- Y2TaTiCoPtC2 (space group P4/mmm, #123): ML-r2SCAN ρλ product along the best axis 17.1 ×10⁻¹⁶ Ω m²